Predictions of a model fitted to DFT for real and hypothetical materials

ML-r2SCAN+rVV10 run on Ni3Si(100) [Pm-3m]/As2Se3(010) [P21/c] (remark: this method failed a lab check) finished: ideal work of separation (W_sep) = 2.5 J m-2
ML-r2SCAN+rVV10 run on LaPd3(110) [Pm-3m]/Mg2PN3(100) [Cmc21] (remark: this method failed a lab check) finished: ideal work of separation (W_sep) = 1.7 J m-2
ML-r2SCAN+rVV10 run on ZnSiN2(010) [Pna21]/SiC(110) [F-43m] (remark: this method failed a lab check) finished: ideal work of separation (W_sep) = 3.3 J m-2
ML-r2SCAN+rVV10 run on TaC(100) [Fm-3m]/MgSb(001) [Pbca] (remark: this method failed a lab check) finished: ideal work of separation (W_sep) = 0.9 J m-2